Estimated by a model fitted to DFT

[estimated DFT-HSE06] rhombohedral LaAlO3 in R-3c, Be on La's site next to Ge on La's site: pairing energy for Be_La[+1] + Ge_La[+1] ⇌ (Be_La-Ge_La)[+2] (isolated defects minus complex) = 0.74 eV